Learned estimates of DFT results for known or invented materials:

According to ML-r2SCAN, Hg in Al at 700 K has a ΔG_seg (bulk → GB) of -0.4 eV.
According to ML-HSE06, the point defect Vac_Cu in Cu2ZnGe2SeS4 (P2/c) (remark: further charges may be stable) has a charge-state transition level (1-/0) referenced to the VBM of 0.1 eV.
At the ML-r2SCAN+rVV10 level, amorphous B37Ta33Al17Y13 oxide (remark: a learned potential made the glass) shows a per-atom formation energy of -3.0 eV per atom.
At the ML-r2SCAN level, Tc in Mo at 700 K shows a ΔG_seg (bulk → GB) of -0.4 eV.
At the ML-r2SCAN level, AlNi2Ti3 (P4/mmm) shows a shear elastic modulus of 54 GPa.
According to ML-r2SCAN+rVV10, a P6_3mc AlN(10-10)/C2/c Ta2O5(100) junction (remark: this method failed a lab check) has an interface separation energy of 2.0 J/m².
According to ML-HSE06, ZrY2K2Se6(001) surface (C2/m) (from the bulk band edges) has an IP of 2.8 eV.
According to ML-r2SCAN, Pu2ScLiP4 (Cmcm) has a bare plasma frequency ωpl of 1.1 eV.